ML estimates for materials that may not exist (not simulated directly):

[ML-r2SCAN] Ca2Cu5Au5 (Pmmm, orthorhombic): estimated bandgap energy = 0.00 eV
[ML-r2SCAN] BeSc2TiO6(0 1 1) surface (C222_1, orthorhombic): specific surface energy = 1.15 J m-2
[ML-r2SCAN+rVV10] ZnTe(110) [F-43m] covered by SrSnO3(001) [Pnma] (remark: this method failed a lab check): work of separation (WoS) = 0.92 J m-2
[ML-HSE06] K3PO3Se (P2_1/m, monoclinic): estimated bandgap energy = 4.68 eV
[ML-r2SCAN+rVV10] Al-terminated Ti3AlC2(0001) covered by Hf(0001) (remark: this method failed a lab check): interfacial cleavage energy = 3.60 J m-2
[ML-r2SCAN] CaRh2O4 (Cmcm, orthorhombic), 300 K: lattice thermal conductivity κl in the absence of isotopic disorder = 22.7 W m-1 K-1
[ML-r2SCAN] La2Ru3B5 (C2, monoclinic): intraband plasma frequency = 1.94 eV
[ML-r2SCAN] aluminum germanium oxide glass (Ge/(Al+Ge) = 0.25) (remark: a learned potential made the glass): ΔEf = -2.83 eV/atom